Calculated results with some random noise added

* monoclinic hafnium oxide (space group P21/c), defect pair of Al incorporated on the Hf sublattice and Y incorporated on the Hf sublattice: approximate DFT-HSE06 (remark: the host may rearrange around Al_Hf–Y_Hf(0)) pairing energy (neutral defects, positive if bound) 1.69 eV
* m-zirconia, defect pair of Ge incorporated on the Zr sublattice and Sc incorporated on the Zr sublattice: approximate DFT-HSE06 pairing energy (EF at midgap, positive if bound) 0.12 eV
* 4H-silicon carbide, defect pair of As incorporated on the Si sublattice and Cl incorporated on the C sublattice: approximate DFT-HSE06 (+3/+2) thermodynamic transition level below the conduction band edge 2.66 eV
* sapphire (alumina), defect pair of C incorporated on the Al sublattice and Zr incorporated on the Al sublattice: approximate DFT-HSE06 (remark: C_Al–Zr_Al(-3) has rearranged away from the named sites; the host may rearrange around C_Al–Zr_Al(-3); C_Al–Zr_Al(-4) has rearranged away from the named sites; the host may rearrange around C_Al–Zr_Al(-4)) (-3/-4) thermodynamic transition level above the valence band edge 6.04 eV
* silicon, defect pair of a substitutional P dopant and interstitial Ni: approximate DFT-HSE06 pairing energy ((P_Si-Ni_i)^× formed from P_Si^• + Ni_i^× + e⁻, positive if bound) 0.15 eV
* gallium nitride, defect pair of Sn incorporated on the Ga sublattice and a vacant Ga site: approximate DFT-HSE06 (-1/-2) thermodynamic transition level above the valence band edge 1.74 eV
* α-quartz silica, defect pair of Al incorporated on the Si sublattice and Al incorporated on the Si sublattice: approximate DFT-HSE06 (0/-1) thermodynamic transition level above the valence band edge 0.82 eV
* HZO (space group Pc), defect pair of Sc incorporated on the Hf sublattice and Ti incorporated on the Hf sublattice, ordered alloy phase: approximate DFT-HSE06 (-2/-3) thermodynamic transition level above the valence band edge 5.59 eV